Approximate values from a learned model for materials that may not exist (not simulated directly):

Calculations on Co3Tl2S2 (R-3m) with ML-PBEsol+SOC yield a phonon-limited resistivity at 300 K of 100 μΩ cm.
Calculations on MnCo2Ge2 (Pmma) with ML-GGA-PBEsol yield a phonon-limited resistivity at 300 K of 41.6 μΩ cm.